Surrogate-model predictions

ML-r²SCAN+rVV10 predicts that P213 RhSi(100) on R-3m MgCN2(01-12) (remark: this method failed a lab check: work of separation) has a work of separation of 0.6 J m-2. ML-r²SCAN+rVV10 predicts that CaF$_2$(111) covered by Ni$_3$Si(111) (remark: this method failed a lab check: work of separation) has a work of separation of 0.5 J m-2. ML-r²SCAN+rVV10 predicts that NdOBr(001) covered by B$_{13}$C$_2$(0001) (remark: this method failed a lab check: work of separation) has a work of separation of 0.4 J m-2. ML-r²SCAN+rVV10 predicts that Ti(0001) covered by Ru$_7$B$_3$(0001) has a work of separation of 6.3 J m-2. ML-r²SCAN+rVV10 predicts that NaInSe$_2$(10-11) covered by SnSe(100) [Pnma] has a work of separation of 0.3 J m-2. ML-r²SCAN+rVV10 gives PdGe(011) covered by Pd$_4$Se(110) a work of separation of 3.4 J m-2. ML-r²SCAN+rVV10 predicts that ZrW$_2$(111) covered by PdCoO$_2$(0001) has a work of separation of 6.3 J m-2. ML-r²SCAN+rVV10 predicts that Co$_2$MnGe(111) covered by ScPt$_3$(100) has a work of separation of 4.4 J m-2. ML-r²SCAN+rVV10 gives Pm-3n Mo3Ga(100) on P-3m1 PtSe2(0001) a work of separation of 2 J m-2. ML-r²SCAN+rVV10 gives Ag(001) on VN(110) (rock salt structure) (remark: this method has passed no lab check, and failed one on pairs that react) a work of separation of 2 J m-2. ML-r²SCAN+rVV10 predicts that CaCd$_2$Sb$_2$(10-11) covered by hexagonal Co(10-11) (remark: this method failed a lab check: work of separation) has a work of separation of 1.7 J m-2. ML-r²SCAN+rVV10 gives Er$_2$O$_2$Se(0001) covered by Nb$_3$Te(111) (remark: this method failed a lab check: work of separation) a work of separation of 2 J m-2. ML-r²SCAN+rVV10 predicts that Pm-3m FeRh(100) on Pm-3m LuPd(100) has a work of separation of 3.8 J m-2. ML-r²SCAN+rVV10 gives P6/mmm SrPd5(0001) on Pm-3m VRh3(111) a work of separation of 4.2 J m-2. ML-r²SCAN+rVV10 gives Pnma Cr3C(001) on Pna21 CdP2(010) (remark: this method failed a lab check: work of separation) a work of separation of 2.4 J m-2. ML-r²SCAN+rVV10 predicts that HfS$_2$(0001) covered by cubic La(110) (remark: this method failed a lab check: work of separation) has a work of separation of 1.8 J m-2.